Output of a DFT surrogate for materials that may not exist (not calculations)

[ML-r²SCAN] amorphous germanium aluminum zirconium silicon oxide (Al/(Ge+Al+Zr+Si) = 0.19, Zr/(Ge+Al+Zr+Si) = 0.05, Si/(Ge+Al+Zr+Si) = 0.03) (remark: a learned potential made the glass): static relative permittivity = 6.75